Estimates, from a fitted model

Columns: ML-estimated band gap [eV]; ML-estimated bulk modulus B [GPa]; ML-estimated static dielectric constant; ML-estimated Debye characteristic temperature [kelvin]; ML-estimated average atomic volume [Å³ per atom]
Gd1 H8 Li1 O20 Re4: 3.7 33.5 6.8 274 12.77
Sr2LiBe5P5: 1.6 70 15.4 494 16.38
thallium lithium gallium sulfide (Tl0.7Li0.3GaS2): 2.7 34.5 17.2 212 23.2
Tb3Zn6As4P3: 0.75 72 20.1 313 20.6
Cu2CdAl0.06Si0.94Se4: 1.9 70 10.1 239 22.3
gallium cobalt fluoride (GaCoF6): 3.5 32.7 6.1 413 11.78
I0.94Cl0.06F5: 4.3 12.8 6.3 176 15.88
Au1 Cl1 Se1: 1.8 23.4 9.7 132 25.1
Cs0.9Rb0.1PbCO3I: 3.5 20.8 12.6 158 23.4
Cl12 Cu1 Rb4 Sb2: 1.3 17.4 9.6 165 29.6
samarium dysprosium niobium oxide (Sm0.8Dy0.2NbO4): 4.7 161 19.3 420 12.85
cesium magnesium mercury sulfide (Cs2Mg0.08Hg5.92S7): 1.6 36.8 16.6 146 27.6
I1 S8 Ta2: 1.5 20.1 8.7 181 25.0
K2Hg(SnSe3)2: 1.9 18.6 11.9 147 30.6
indium nickel sulfide (In1.97Ni0.03S2.6): 1.4 52 19.0 208 23.0
ytterbium hafnium telluride (Yb11Hf4Te22): 0.46 45.3 20.7 170 30.8
I3 O1 V1: 0.9 14.3 7.6 133 30.7
RbCe2Ag3Te4.5S0.5: 1.1 34.1 15.8 160 30.5
CaMg2GaN3: 2.9 110 14.9 561 12.95
thallium thulium aluminum selenide (Tl2TmAlSe4): 1.7 32.4 25.2 168 27.2
Te0.49S0.51: 1.4 16.9 18.3 166 27.6
potassium barium strontium selenide (K2Ba0.6Sr0.4Se2): 3.0 24.2 8.5 195 35.0
Cu1.93Ag0.07ZnSnS4: 1.5 70 10.7 305 20.1
Ge1 K1 S10 Sc1 Sm4: 2.3 63 16.8 282 22.6
Sb1 Se3 Si1: 1.2 33.3 26.9 201 26.5
B2 C4 Cd9 Cl8: 2.8 32.1 9.1 188 21.4
Li2S0.4Te0.6: 3.3 31.1 8.4 352 19.85
ytterbium bismuth iron oxide (YbBiFe2O6) [Pnma]: 1.9 143 38.1 390 11.80
Sb2 Se4 Zn1: 1.1 28.0 32.9 173 26.4
Dy0.97Ce0.03ClO: 5.7 87 12.5 313 16.99
K1 O7 P1 Se2: 5.0 28.3 8.7 307 14.63
Li0.8Zn0.02Ge1.98Ga0.2N3: 3.7 141 9.4 622 11.49